Surrogate-model predictions

| compound | method | remark | W_sep [J/m²] |
|---|---|---|---|
| LaRh2(110) [Fd-3m]/ScPtSb(110) [F-43m] interface | ML-estimated r²SCAN+rVV10 | this method failed a lab check: work of separation | 2.47 |
| Ti2InN(0001) [P6_3/mmc]/NiMnSb(110) [F-43m] interface | ML-estimated r²SCAN+rVV10 | - | 3.66 |
| PtGe2(110) [Pnnm]/SnO(001) [P4/nmm] interface | ML-estimated r²SCAN+rVV10 | this method failed a lab check: work of separation | 0.44 |
| ErMg(100) [Pm-3m]/Ru7B3(0001) [P6_3mc] interface | ML-estimated r²SCAN+rVV10 | - | 4.33 |